Calculated results with some random noise added

- monoclinic gallium sesquioxide, Ca–vacancy complex (Ca_Ga–V_Ga): approximate HSE06 (remark: Ca_Ga–v_Ga(-4) may not be converged; Ca_Ga–v_Ga can rearrange into a lower defect; v_Ga can rearrange into a lower defect) binding energy (positive if they attract) (Ca_Ga(-1) + v_Ga(-3) → Ca_Ga–v_Ga(-4)) -0.2 eV
- cubic calcium difluoride, O–O complex (O_F–O_F): approximate HSE06 (remark: the host may rearrange around O_F(+1)) binding energy (positive if they attract) (O_F(0) + O_F(+1) → O_F–O_F(+1)) 3.61 eV
- diamond cubic Si (Fd-3m), Zn on Si's site next to interstitial Li: approximate HSE06 binding energy (positive if they attract) (Fermi level at the valence band's top) 0.24 eV
- h-boron nitride, B–B complex (B_N–B_N): approximate HSE06 binding energy (positive if they attract) (B_N(-1) + B_N(-1) → B_N–B_N(-2)) 1.02 eV